Machine-learning estimates, not calculations

HfO₂ (hafnium oxide) (Pca2₁), Sn-for-Hf substitution complexed with a P-for-O substitution
functional: surrogate HSE06
remark: shallow levels aren't counted
transition level below conduction band (+1/-1): 3.52 eV